Estimated by a model fitted to DFT

diamond, substitutional aluminum on the carbon sublattice next to an extra, interstitial chromium atom by ML-estimated HSE06 => fixed-charge binding energy for Al_C(-1) + Cr_i(+1) → Al_C–Cr_i(0) 1.91 eV
diamond cubic Si, In at a site normally held by Si next to Ag on the Si sublattice by estimated HSE06 => complex binding energy with E_F at mid-gap 0.97 eV
monoclinic HfO2, interstitial C atom immediately neighbouring an interstitial H atom by estimated HSE06 => complex binding energy for total charge +3 0.29 eV
Hf0.5Zr0.5O2 in hafnia's polar orthorhombic form, with Hf and Zr in alternate (001) planes, interstitial C next to interstitial N by ML-estimated HSE06 => neutral complex dissociation energy 2.01 eV
crystalline InGaZnO4, with Ga and Zn ordered in rows, interstitial Na directly beside As occupying one O site by ML-predicted HSE06 => pair binding energy at total charge +4 -0.74 eV
zinc-blende GaP (F-43m), single Cd atom replacing Ga with one Li atom in place of a host Ga atom as its nearest neighbour by estimated HSE06 => fixed-charge binding energy (q = -3) -0.67 eV
diamond-cubic Ge (Fd-3m), complex of an interstitial N atom and the N_Ge substitutional defect at nearest-neighbour separation by estimated HSE06 => Fermi-level-dependent binding energy at the conduction band's bottom 1.51 eV
wurtzite GaN, one Li atom in an interstitial position and Li at an interstitial site on neighbouring sites by estimated HSE06 => charge-neutral pair binding energy -0.29 eV
CaF2 (Fm-3m), substitutional selenium on the fluorine sublattice paired with yttrium substituting for calcium by surrogate HSE06 => binding energy with pair and constituents neutral 5.6 eV
bixbyite Sc2O3, Y on Sc's site next to a vacancy of Sc by ML-HSE06 => E_B (neutral) 0.32 eV
alpha-quartz SiO2 (P3221), F on O's site next to interstitial vanadium (V, which isn't a vacancy) by ML-predicted HSE06 hybrid DFT => E<sub>b</sub> ((F<sub>O</sub>–vanadium<sub>i</sub>) (q = +3) formed from F<sub>O</sub> (q = +1) + vanadium<sub>i</sub> (q = +2), positive means attraction) -1.59 eV
zinc-blende BAs, antimony at a boron site paired with interstitial iron by ML-predicted HSE06 => binding energy with pair and constituents neutral 0.39 eV
2H-MoS2 (P63/mmc), Mo on S's site next to a vacancy of Mo by ML-predicted HSE06 => binding energy (Fermi level at the conduction band's bottom) 2.43 eV
hexagonal La2O3, substitutional Ca on the La sublattice beside Be in place of one La atom by estimated HSE06 => binding energy in the neutral charge state 0.8 eV
monoclinic zirconium(IV) oxide (P21/c, no. 14), pair made of La substituting for Zr and a vanadium interstitial by surrogate DFT-HSE06 => binding energy Eb (La_Zr[-] + vanadium_i[2+] -> (La_Zr-vanadium_i)[+], positive means attraction) 0.67 eV
wurtzite BeO, Ti on Be's site next to a vacancy of Be by ML-estimated HSE06 => binding energy (Fermi level at the valence band's top) -0.52 eV
sphalerite ZnTe, complex of P occupying one Te site and the Fe-on-Zn substitution at nearest-neighbour separation by ML-HSE06 => equilibrium binding energy at the valence band's top 0.54 eV
zinc-blende InP, F at a site normally held by P and a single F atom replacing P side by side by ML-HSE06 => binding energy (positive if they attract) (between neutral defects) 0.98 eV
beta-Ga2O3, Li at an interstitial site and H at an interstitial site on neighbouring sites by ML-estimated HSE06 => pair binding energy for a Fermi level at the conduction band's bottom 0.03 eV
bixbyite In2O3, extra N atom between lattice sites adjacent to a single Si atom replacing In by surrogate HSE06 => binding energy of the pair in charge state 0 1.46 eV
rutile GeO2, Ga on Ge's site next to Mn on Ge's site by ML-HSE06 => binding energy with the Fermi level at the conduction band's bottom -0.38 eV
2H-AlN, Mg on Al's site next to interstitial Na by ML-predicted HSE06 => binding energy for E_F pinned at mid-gap 0.78 eV
anatase TiO2 (I41/amd), Ge at a Ti site next to an extra, interstitial H atom by surrogate HSE06 => binding energy of the complex formed via Ge_Ti(0) + H_i(+1) → Ge_Ti–H_i(+1) 0.1 eV
SiGe, ordered as zinc blende (the real alloy is random), nearest-neighbour configuration of the Al_Si substitutional defect and Ta substituting for Si by ML-predicted HSE06 => reaction energy gain for Al_Si(-1) + Ta_Si(+1) → Al_Si–Ta_Si(0) 0.33 eV
β-Si3N4, nearest-neighbor pair of a Na_i interstitial and substitutional Sc on the Si sublattice by ML-estimated HSE06 => energy lowering upon pairing, Sc_Si(-1) + Na_i(+1) → Sc_Si–Na_i(0) 0.87 eV
zinc-blende AlAs (F-43m), single Ga atom replacing As immediately neighbouring the Fe_i defect by ML-predicted HSE06 => binding energy in the neutral charge state 1.49 eV
α-Al2O3, first-neighbour pair formed by substitutional C on the O site and an extra Cr atom between lattice sites by estimated HSE06 => binding energy of the complex formed via C_O(-1) + Cr_i(+1) → C_O–Cr_i(0) 2.62 eV
wurtzite ZnO, F on O's site next to La on Zn's site by surrogate HSE06 => binding energy evaluated at the valence band's top -0.45 eV
alpha-SnO (P4/nmm), P substituting for O in the first coordination shell of a single H interstitial by surrogate HSE06 => neutral complex dissociation energy 1.22 eV
4H-SiC, B on C's site next to F on C's site by estimated HSE06 => pair binding energy (B_C(-1) + F_C(+3) → B_C–F_C(+2)) 1.59 eV